Surrogate-model predictions for materials that may not exist (not calculations).

According to ML-DFT (r2SCAN), La₂Si₄CN₆ (Pnma) has a shear modulus of 103 GPa.